Approximate values from a learned model:

ML-DFT-r2SCAN run on Cs3Rh2Se4 in C2/c, No. 15 finished: ε∞ (r2SCAN) = 7.75
ML-DFT-HSE06 run on TmY15O24 in C2, No. 5 (remark: 4f levels left out) finished: predicted band gap = 5.69 eV
ML-r²SCAN and HSE06 run on InFe2F10 in Immm, No. 71 finished: electronic contribution to the dielectric constant = 2.55
ML-DFT-r2SCAN run on amorphous SiO2/HfO2 with an oxide layer of 50% Ag and 50% Y (remark: a learned potential made the glass; this method failed a lab check; the HfO2 is largely crystalline) finished: threshold voltage shift = -0.855 V